| compound | space group | functional | ionization potential [eV] |
|---|---|---|---|
| K2Bi4S7(110) slab | C2/c, monoclinic | ML-r²SCAN+rVV10 | 5.00 |